Surrogate-model predictions

Formula, Case, Method, Remark, Result
zinc-blende InP, interstitial H adjacent to Nb on the In sublattice, ML-HSE06, shallow levels aren't counted, +3/+1 ionization level above the VBM 0.29 eV
monoclinic HfO2, Be_Hf-K_Hf complex, ML-HSE06, -, binding energy of the pair in charge state -1 2.55 eV